Surrogate-model predictions

Calculations on a Mg dopant on a Zr site adjacent to a Zr vacancy defect in ZrSiO4 [No. 141] with ML-hybrid DFT (HSE06) yield an E_bind ((Mg_Zr-Vac_Zr)²⁻ formed from Mg_Zr²⁻ + Vac_Zr⁰, positive if bound) of 0.47 eV. Calculations on an Ag dopant on a Zn site adjacent to a C dopant on an O site in ZnO with surrogate hybrid DFT (HSE06) yield an E_bind ((Ag_Zn-C_O)⁰ formed from Ag_Zn⁰ + C_O⁰, positive if bound) of 1.11 eV.